Machine-learning estimates, not calculations

baddeleyite (ZrO2), Li–C defect pair (Li_{Zr}–C_{Zr}) by ML-HSE06 hybrid DFT → complex binding energy ((C_{Zr}–Li_{Zr})^5- from C_{Zr}^2- + Li_{Zr}^3-, isolated defects minus complex) -0.24 eV
3C-SiC, Ni–H defect pair (Ni_{i}–H_{i}) by ML-estimated HSE06 hybrid DFT → complex binding energy ((H_{i}–Ni_{i})^1- from H_{i}^1- + Ni_{i}^0, isolated defects minus complex) 0.49 eV
ferroelectric orthorhombic HfO2, vacancy–Na defect pair (Va_{Hf}–Na_{Hf}) by ML-estimated HSE06 hybrid DFT → complex binding energy (Fermi level at the host's own trapped hole's level, isolated defects minus complex) 1.12 eV
α-quartz SiO2 (P3221), N on O's site next to interstitial O by estimated HSE06 hybrid DFT → complex binding energy ((N_{O}–O_{i})^1- from N_{O}^1- + O_{i}^0, isolated defects minus complex) 1.98 eV
Ge, Te–S defect pair (Te_{Ge}–S_{Ge}) by surrogate HSE06 hybrid DFT → complex binding energy (Fermi energy at the valence band edge, isolated defects minus complex) 0.72 eV
InP, Cu–Hf defect pair (Cu_{i}–Hf_{In}) by surrogate HSE06 hybrid DFT → complex binding energy (Fermi energy at the valence band edge, isolated defects minus complex) -0.25 eV
AlN, La–B defect pair (La_{Al}–B_{Al}) by ML-predicted HSE06 hybrid DFT → complex binding energy ((B_{Al}–La_{Al})^2+ from B_{Al}^1+ + La_{Al}^1+, isolated defects minus complex) 0.51 eV
zinc-blende Si0.5Ge0.5, Na–Bi defect pair (Na_{Ge}–Bi_{Ge}), ordered alloy phase by ML-estimated HSE06 hybrid DFT → complex binding energy (neutral defects, isolated defects minus complex) 1.36 eV
ZnO, Y–N defect pair (Y_{Zn}–N_{O}) by surrogate HSE06 hybrid DFT → complex binding energy ((N_{O}–Y_{Zn})^1+ from N_{O}^0 + Y_{Zn}^1+, isolated defects minus complex) 0.1 eV
rhombohedral perovskite LaAlO3, vacancy–P defect pair (Va_{O}–P_{Al}) by estimated HSE06 hybrid DFT → complex binding energy (neutral defects, isolated defects minus complex) 0.74 eV
diamond cubic Si (Fd-3m), Ag on Si's site next to interstitial N by surrogate HSE06 hybrid DFT → complex binding energy (neutral defects, isolated defects minus complex) 1.45 eV
HfZrO4 (Pc), Sr on Zr's site next to interstitial Co, an ordered alloy by ML-estimated HSE06 hybrid DFT → complex binding energy (Fermi energy at mid-gap, isolated defects minus complex) 0.91 eV
theta-Al2O3 (C2/m), Cu on Al's site next to interstitial Ni by estimated HSE06 hybrid DFT → complex binding energy ((Cu_{Al}–Ni_{i})^2- from Cu_{Al}^2- + Ni_{i}^0, isolated defects minus complex) 0.75 eV
GaN, K–Be defect pair (K_{i}–Be_{i}) by surrogate HSE06 hybrid DFT → complex binding energy (neutral defects, isolated defects minus complex) -0.11 eV
tetragonal SrTiO3 (I4/mcm), Sc–Mn defect pair (Sc_{Sr}–Mn_{Ti}) by ML-estimated HSE06 hybrid DFT → complex binding energy ((Mn_{Ti}–Sc_{Sr})^3+ from Mn_{Ti}^2+ + Sc_{Sr}^1+, isolated defects minus complex) 0.02 eV
C (Fd-3m), P on C's site next to Se on C's site by ML-estimated HSE06 hybrid DFT → complex binding energy (Fermi energy at the valence band edge, isolated defects minus complex) -3.41 eV